- amorphous Si58Ta42 oxynitride with 23% N: ML-HSE06 hybrid DFT (remark: a learned potential made the glass) predicted band gap including tail states 3.50 eV